Estimates from a network trained on simulations for materials that may not exist

| formula | space group | theory | crystal binding energy relative to isolated atoms [eV/atom] |
|---|---|---|---|
| ScCu5Au6 | Immm | ML-r2SCAN | 3.86 |
| ZnBe2As2O8 | P-3 | ML-r2SCAN | 4.78 |
| Sc4AlSnC2 | P-6m2 | ML-r2SCAN | 5.43 |
| Rb2ScIn3Te6 | R-3m | ML-r²SCAN+rVV10 | 3.26 |
| Li4WO5 | P-1 | ML-r2SCAN | 5.23 |
| La2MnO2Se2 | Cmc21 | ML-r2SCAN | 5.82 |
| La3SiO2N3 | Fmm2 | ML-r2SCAN | 6.41 |
| CaY2BeO5 | P21/c | ML-r2SCAN | 6.66 |
| CdScAlO4 | P2_1/m | ML-r2SCAN | 5.74 |
| Ca3Pa2PuP6 | C2/m | ML-r²SCAN+rVV10 | 5.30 |
| Y2CoAg | Amm2 | ML-r2SCAN | 4.08 |
| SrBi2O4 | C2/c | ML-r2SCAN | 4.38 |
| KV2Sb2O | P4/mbm | ML-r2SCAN | 4.04 |
| Mn3NbNi16Pt3Rh | F-43m | ML-r2SCAN | 4.91 |
| Mg3Zn6In2 | C2/m | ML-r2SCAN | 1.75 |
| Zr3TaRe4 | Im-3m | ML-r2SCAN | 7.28 |
| BaYRhO3 | Cmcm | ML-r²SCAN+rVV10 | 6.07 |
| SrCaSi5 | P-3 | ML-r2SCAN | 4.18 |
| Sr3Zn18Ge2Rh4 | P21/c | ML-r2SCAN | 2.58 |
| Fe2AlIn | P21 | ML-r2SCAN | 3.83 |
| Na2Al2CoTeS7 | P-1 | ML-r2SCAN | 3.69 |
| Ag3ReI2Cl6 | C2/m | ML-r²SCAN+rVV10 | 2.99 |
| Fr2Ni2CoO4 | Fmmm | ML-r2SCAN | 4.16 |
| Ca2ZrO4 | I41/acd | ML-r2SCAN | 6.48 |
| SrRhAgAs2 | P4/nmm | ML-r²SCAN+rVV10 | 4.14 |
| Sc7Fe4Pt7Rh5F28 | C2 | ML-r2SCAN | 5.31 |
| Mg14NbSb | P-6m2 | ML-r2SCAN | 2.02 |
| LiMnS4 | P2_1/c | ML-r2SCAN | 3.47 |
| Tm2HfC3 | P-3m1 | ML-r2SCAN | 6.93 |
| Mn2SnN | P2/m | ML-r2SCAN | 3.87 |
| Sc4TiAl3CrGe3O20 | C2/m | ML-r2SCAN | 6.24 |
| Ag2AuInF2 | Cmcm | ML-r²SCAN+rVV10 | 3.53 |